platinum disulfide monolayer/copper(111) by ML-r²SCAN+rVV10 => energy per unit area to separate the interface into unrelaxed slabs 1.34 J m-2
La4Ga3Si (space group Pmm2) by ML-r2SCAN meta-GGA => formation enthalpy -0.72 eV per atom
TlRaIO6 (space group P312), Ho_Tl center by ML-HSE06 hybrid DFT (remark: further charges may be stable; 4f levels left out) => (0/+1) thermodynamic transition level above the valence band edge 0.61 eV
Zn4Ni18SnBi (space group P4/mmm) by ML-r2SCAN meta-GGA => bulk resistivity at room temperature 18.9 uOhm cm
Ir2Si/SiGe(001) contact by ML-r²SCAN with HSE06 band edges (remark: this method failed a lab check) => n-type Schottky barrier 0.81 eV
Lu2Cr3 (space group Cmce) by ML-r2SCAN meta-GGA => plasma frequency ω_p 2.00 eV
monoclinic monocalcium gallate, calcium vacancy (V_Ca) diffusion, ion charge: 1, path: the easiest by ML-HSE06 on a learned potential's paths => migration energy barrier 1.76 eV
Ca3FeIn (space group Pm-3m) by ML-r2SCAN meta-GGA => rigidity modulus 18.7 GPa
melt-quenched amorphous Te-Ge (11 at.% Ge, balance Te) by ML-r²SCAN+D3 (remark: a learned potential made the glass) => form. energy 0.10 eV per atom
melt-quenched amorphous Se-Sb-In (37 at.% Sb and 14 at.% In, balance Se) by ML-r²SCAN with HSE06's shift (remark: a learned potential made the glass; this method failed a lab check) => estimated Tauc bandgap E_g 0.71 eV
Sr2B2Sn2P (space group C2/m) by ML-r2SCAN meta-GGA => formation enthalpy -0.52 eV per atom
NbRh (space group P2/m) by ML-r2SCAN meta-GGA => estimated energy band gap 0.00 eV
barium stannate (100) covered by magnesium bromide (0001), lattice match 2 by ML-r²SCAN+rVV10 with HSE06 band edges => E_v(MgBr2) - E_v(BaSnO3) -1.35 eV
melt-quenched amorphous Ba-Sb-S-Bi (20 at.% Sb, 20 at.% S and 12 at.% Bi, balance Ba) by ML-r²SCAN+rVV10 (remark: a learned potential made the glass) => E 29.9 GPa
CaZr0.5Ge0.5O3/PbZr0.75Ti0.25O3 on Ba0.5Pb0.5SnO3(001) by an ML model of a dielectric-dependent hybrid + SOC (remark: this method failed a lab check) => E_c(PbZr0.75Ti0.25O3) - E_c(CaZr0.5Ge0.5O3) -1.52 eV
PdTe2 on AlP(001) by ML-r²SCAN with HSE06 band edges (remark: this method failed a lab check) => n-type Schottky barrier 0.80 eV